Machine-learning estimates, not calculations

4H-silicon carbide, P–vacancy defect pair (P_C–V_Si) / ML-estimated hybrid DFT (HSE06) / Eb (> 0 is attractive) for P_C• + V_Si′ ⇌ (P_C–V_Si)×: 2.44 eV
rutile germanium dioxide, Mg–P defect pair (Mg_Ge–P_O) / ML-predicted hybrid DFT (HSE06) / Eb (> 0 is attractive) for Mg_Ge′′ + P_O••• ⇌ (Mg_Ge–P_O)•: 3.26 eV
rutile titanium dioxide, Se–Zr defect pair (Se_O–Zr_Ti) / surrogate hybrid DFT (HSE06) / Eb (> 0 is attractive) for neutral defects: -0.19 eV
low quartz (silica), C–Cd defect pair (C_Si–Cd_Si) / surrogate hybrid DFT (HSE06) / Eb (> 0 is attractive) for C_Si• + Cd_Si× ⇌ (C_Si–Cd_Si)•: 1.55 eV
AlN (aluminum nitride), Ga–P defect pair (Ga_Al–P_N) / ML-estimated hybrid DFT (HSE06) / Eb (> 0 is attractive) for Ga_Al× + P_N• ⇌ (Ga_Al–P_N)•: 0.19 eV
ordered Hf0.5Zr0.5O2 (Pc, No. 7), Al–Li defect pair (Al_Hf–Li_Zr), alloy with ordered site occupancy / ML-hybrid DFT (HSE06) / Eb (> 0 is attractive) for neutral defects: 1.33 eV
baddeleyite (zirconia), Mg–Sn defect pair (Mg_Zr–Sn_Zr) / ML-estimated hybrid DFT (HSE06) / Eb (> 0 is attractive) for Mg_Zr′′ + Sn_Zr′′ ⇌ (Mg_Zr–Sn_Zr)′′′′: -0.41 eV
polar orthorhombic hafnium oxide (Pca21, No. 29), Fe–Co defect pair (Fe_Hf–Co_i) / surrogate hybrid DFT (HSE06) / Eb (> 0 is attractive) for Fe_Hf′′ + Co_i× ⇌ (Fe_Hf–Co_i)′′: 0.73 eV